Machine-learning estimates, not calculations

Nb on Ga's site next to Ti on Ga's site in zinc-blende GaP (F-43m) was studied in ML-HSE06, where its complex binding energy for Nb_Ga⁰ + Ti_Ga⁰ → (Nb_Ga–Ti_Ga)⁰ (> 0 is attractive) equals 0.2 eV.
Chromium diffusing interstitially in germanium(IV) oxide (P3121) (α-quartz, charge state +1) was studied in ML-HSE06, where its migration barrier equals 0.3 eV.
Within ML-estimated HSE06, an aluminum atom occupying a germanium lattice site paired with a missing germanium atom in zincblende Si0.5Ge0.5 (chemically ordered alloy) is found to have a complex binding energy for Al_Ge⁻¹ + V_Ge⁰ + h⁺ → (Al_Ge–V_Ge)⁰ (> 0 is attractive) of 0.66 eV.
Within ML-HSE06, interstitial Li next to interstitial O in cubic Y2O3 (Ia-3) is found to have a complex binding energy for Li_i⁺¹ + O_i⁻² → (Li_i–O_i)⁻¹ (> 0 is attractive) of 0.79 eV.
Carbon diffusing interstitially in aluminium arsenide (F-43m) (zinc-blende, charge state -1) was studied in surrogate r²SCAN, where its migration barrier equals 1.03 eV.
Within estimated HSE06, a titanium atom occupying a zirconium lattice site paired with an yttrium atom occupying a zirconium lattice site in ordered Hf0.5Zr0.5O2 (Pc) (chemically ordered alloy) is found to have a complex binding energy for Ti_Zr⁻² + Y_Zr⁻¹ → (Ti_Zr–Y_Zr)⁻³ (> 0 is attractive) of -0.28 eV.
A calcium atom occupying an indium lattice site paired with a carbon interstitial in bixbyite diindium trioxide (Ia-3) was studied in ML-HSE06 (remark: shallow levels aren't counted), where its trap level E_t − E_v (+3/+1) equals 2.36 eV.
The hafnium–vacancy pair moving on the aluminum sublattice in aluminium nitride (P63mc) (wurtzite, charge state -2) was studied in estimated HSE06, where its migration barrier equals 2.63 eV.
Within ML-HSE06, boron on a lattice site paired with a sodium interstitial in diamond (carbon) is found to have a complex binding energy for E_F at the CBM (> 0 is attractive) of 1.25 eV.
Phosphorus on a lattice site paired with a copper interstitial in elemental silicon-I was studied in ML-HSE06 (remark: shallow levels aren't counted), where its trap level E_t − E_v (+2/+1) equals 0.53 eV.
A beryllium atom occupying an aluminum lattice site paired with a molybdenum atom occupying an aluminum lattice site in alpha-aluminum(III) oxide (R-3c) was studied in estimated HSE06, where its complex binding energy for Be_Al⁻¹ + Mo_Al⁺² → (Be_Al–Mo_Al)⁺¹ (> 0 is attractive) equals 1.22 eV.
A strontium atom occupying a hafnium lattice site paired with a tellurium atom occupying an oxygen lattice site in monoclinic hafnium(IV) oxide was studied in ML-estimated HSE06, where its complex binding energy for Sr_Hf⁻² + Te_O⁺² → (Sr_Hf–Te_O)⁰ (> 0 is attractive) equals 1.94 eV.
Within ML-predicted HSE06, a missing boron atom paired with a cobalt interstitial in h-boron nitride is found to have a complex binding energy for V_B⁻² + Co_i⁰ → (V_B–Co_i)⁻² (> 0 is attractive) of 5.48 eV.
Within surrogate HSE06, a hafnium atom occupying a gallium lattice site paired with an oxygen atom occupying an arsenic lattice site in CuAu-type In0.5Ga0.5As (chemically ordered alloy) is found to have a complex binding energy for E_F at midgap (> 0 is attractive) of 0.04 eV.
Tantalum diffusing interstitially in moly disulfide (P63/mmc) (bulk 2H, charge state +1) was studied in ML-predicted r²SCAN, where its migration barrier equals 1.42 eV.
A missing oxygen atom paired with a vanadium interstitial in zirconium(IV) silicate (I41/amd) was studied in ML-HSE06, where its complex binding energy for V_O⁰ + vanadium_i⁺¹ → (V_O–vanadium_i)⁺¹ (> 0 is attractive) equals 1.35 eV.